These calculated values have been blurred a little, so none is exact

{"compound": "polar orthorhombic HfO2", "space_group": "Pca2_1", "system": "N-C pair (N_O–C_O)", "method": "approximate hybrid DFT (HSE06)", "remark": "the host may rearrange around C_O(+4)", "binding energy for (C_O–N_O)^{3+} from C_O^{4+} + N_O^{1-} (positive if bound) [eV]": 2.68}
{"compound": "monoclinic ZrO2", "space_group": "P2_1/c", "system": "vacancy-Si pair (V_Zr–Si_Zr)", "method": "approximate hybrid DFT (HSE06)", "remark": "the host may rearrange around Si_Zr–v_Zr(0); the host may rearrange around v_Zr(0); v_Zr can rearrange into a lower defect", "binding energy for neutral defects (positive if bound) [eV]": -0.18}
{"compound": "wurtzite GaN", "space_group": "P6_3mc", "system": "F-P pair (F_i–P_N)", "method": "approximate hybrid DFT (HSE06)", "remark": "F_i can rearrange into a lower defect", "binding energy for (P_N–F_i)^{3+} from P_N^{1+} + F_i^{1+} + h⁺ (positive if bound) [eV]": 3.75}
{"compound": "diamond cubic Si", "space_group": "Fd-3m", "system": "S-N pair (S_Si–N_Si)", "method": "approximate hybrid DFT (HSE06)", "binding energy for Fermi level at the conduction band minimum (positive if bound) [eV]": 2.18}